Machine-learning estimates, not calculations

TiTe$_2$(0001) (P-3m1) on CuSe$_2$(001) (Pnnm) / ML-r²SCAN+rVV10 / work of separation: 0.3 J m-2
P6/mmm FeSn(10-10) on Fm-3m Pt(100) / ML-r²SCAN+rVV10 / work of separation: 3.58 J m-2